Estimated by a model fitted to DFT

ML-HSE06 predicts that Ga on the Mg sublattice in the first coordination shell of a single K interstitial in rock-salt MgO has a binding energy associated with Ga_Mg(-1) + K_i(+1) → Ga_Mg–K_i(0) of 0.78 eV. ML-HSE06 gives a zirconium atom occupying a hafnium site next to an extra, interstitial chromium atom in monoclinic HfO2 a binding energy with the Fermi level at the conduction band's bottom of 0.11 eV. ML-estimated HSE06 gives As on O's site next to Li on Zn's site in InGaZnO4 [P2/m] (an ordered alloy) a complex binding energy, As_O(-1) + Li_Zn(-1) → As_O–Li_Zn(-2) of -0.44 eV. estimated HSE06 predicts that Cd on the Ga sublattice with Hf on the Ga sublattice as its nearest neighbour in zinc-blende GaAs has a binding energy (positive if they attract) (Cd_Ga(-1) + Hf_Ga(+1) → Cd_Ga–Hf_Ga(0)) of 0.32 eV. estimated HSE06 gives I on N's site next to Sn on Si's site in β-Si3N4 a binding energy (positive if they attract) (I_N(0) + Sn_Si(0) → I_N–Sn_Si(0)) of 2.01 eV. ML-predicted HSE06 predicts that the C_Si-Co_i complex in diamond cubic Si [Fd-3m] has a reaction energy gain for C_Si(0) + Co_i(+1) → C_Si–Co_i(+1) of -0.11 eV. ML-predicted HSE06 gives the nearest-neighbour pair of Be on the Al sublattice and the Zr_Al substitutional defect in α-Al2O3 a fixed-charge binding energy for Be_Al(-1) + Zr_Al(+1) → Be_Al–Zr_Al(0) of 0.81 eV. ML-predicted HSE06 predicts that a nearest-neighbor pair of a Na_i interstitial and substitutional sulfur on the phosphorus sublattice in zinc-blende GaP [F-43m] has a binding energy with pair and constituents neutral of -0.04 eV. ML-estimated HSE06 predicts that the F_O-Zn_Sn complex in alpha-SnO [P4/nmm] has a binding energy for all-neutral constituents of 0.66 eV. estimated HSE06 predicts that a vacant Zr site paired with Ca occupying one Zr site at nearest-neighbour distance in monoclinic ZrO2 [P21/c] has a binding energy (positive if they attract) (Ca_Zr(-2) + v_Zr(0) → Ca_Zr–v_Zr(-2)) of 0.68 eV. ML-HSE06 predicts that a W_Ga substitution next to a Cl interstitial in wurtzite GaN has a defect-pair binding energy for W_Ga(+1) + Cl_i(-1) → W_Ga–Cl_i(0) of 1.34 eV. ML-predicted HSE06 gives a nearest-neighbor pair of a missing O atom and substitutional Cl on the O sublattice in rutile SnO2 a fixed-charge binding energy for Cl_O(+1) + v_O(+2) → Cl_O–v_O(+3) of -0.37 eV. ML-HSE06 predicts that a complex of Ag on the Zr site and B on the Hf site in HfZrO4 [Pc] (an ordered alloy) has a binding energy associated with Ag_Zr(-2) + B_Hf(-1) → Ag_Zr–B_Hf(-3) of 0.5 eV. surrogate HSE06 predicts that the nearest-neighbour pair of a single Si vacancy and Sr occupying one Si site in α-quartz SiO2 has a reaction energy gain for Sr_Si(-2) + v_Si(-2) → Sr_Si–v_Si(-4) of 0.32 eV. ML-predicted HSE06 gives Mn on the In sublattice as a nearest neighbour of Ta occupying one Ga site in In0.5Ga0.5As, with In and Ga in alternate (001) planes (the real alloy is mostly random) a binding energy (positive if they attract) (Mn_In(-1) + Ta_Ga(+2) → Mn_In–Ta_Ga(+1)) of 0.59 eV. surrogate HSE06 predicts that a nearest-neighbor pair of a F_O substitution and Cd at a Be site in wurtzite BeO has a binding energy evaluated at the valence band's top of -0.45 eV. surrogate HSE06 predicts that a nearest-neighbor pair of interstitial Co and a vacancy on the Si site in 4H-SiC has a neutral complex dissociation energy of 4.65 eV. surrogate HSE06 predicts that one K atom in an interstitial position immediately neighbouring Sb on the Ge sublattice in diamond-cubic Ge [Fd-3m] has a stabilization energy of the pair in Sb_Ge(+1) + K_i(+1) → Sb_Ge–K_i(+2) of -0.25 eV. surrogate HSE06 gives the N_Si-Se_Ge pair in zinc-blende SiGe [F-43m] (an ordered alloy) a complex binding energy with E_F at mid-gap of 2 eV. surrogate HSE06 gives Ti substituting for Zn and P on the O sublattice on neighbouring sites in wurtzite ZnO a reaction energy gain for P_O(0) + Ti_Zn(+2) → P_O–Ti_Zn(+2) of 0.36 eV. ML-predicted HSE06 predicts that a complex of Cl on the Se sublattice and Mg occupying one W site at nearest-neighbour separation in bulk 2H-WSe2 has an energy released by the reaction Cl_Se(+1) + Mg_W(-2) → Cl_Se–Mg_W(-1) of 1.72 eV. surrogate HSE06 predicts that the La_Sc-Na_i complex in cubic Sc2O3 [Ia-3] has a binding energy with the Fermi level at mid-gap of 0.08 eV. ML-HSE06 predicts that the nearest-neighbour configuration of one Nb atom in place of a host Cd atom and Sc on the Cd sublattice in zinc-blende CdTe [F-43m] has a binding energy (positive if they attract) (Nb_Cd(+1) + Sc_Cd(+1) → Nb_Cd–Sc_Cd(+2)) of -0.18 eV. estimated HSE06 predicts that Mo on B's site next to Na on B's site in cubic BN has a binding energy (positive if they attract) (Fermi level at the valence band's top) of 0.97 eV. ML-HSE06 gives the Mg-on-Ti substitution directly beside Nb occupying one Ti site in rutile TiO2 [P42/mnm] a binding energy (positive if they attract) (Mg_Ti(0) + Nb_Ti(+1) → Mg_Ti–Nb_Ti(+1)) of 0.14 eV. ML-estimated HSE06 predicts that Mg on Ti's site next to Zr on Sr's site in tetragonal SrTiO3 [I4/mcm] has a binding energy with pair and constituents neutral of 5.41 eV. ML-predicted HSE06 gives an extra, interstitial H atom beside Cl on the P site in zinc-blende InP a pair binding energy at total charge +1 of 1.07 eV. ML-estimated HSE06 predicts that the Al_Ce-Ni_Ce complex in fluorite CeO2 has an energy lowering upon pairing, Al_Ce(-1) + Ni_Ce(-1) → Al_Ce–Ni_Ce(-2) of 0.36 eV. ML-predicted HSE06 gives the first-neighbour pair formed by one Na atom in place of a host In atom and Re on the In sublattice in bixbyite In2O3 [Ia-3] a fixed-charge binding energy (q = +2) of 3.08 eV. estimated HSE06 gives the first-neighbour pair formed by one Na atom in place of a host Ga atom and a single Ga interstitial in β-Ga2O3 a binding energy evaluated at the host's own trapped hole's level of 1.41 eV. estimated HSE06 predicts that substitutional Ti on the Ge site paired with interstitial H at nearest-neighbour distance in quartz-type GeO2 has a binding energy associated with Ti_Ge(0) + H_i(+1) → Ti_Ge–H_i(+1) of 0.15 eV. ML-estimated HSE06 predicts that interstitial F next to interstitial Na in zinc-blende ZnTe has a Fermi-level-dependent binding energy at the conduction band's bottom of 0.54 eV.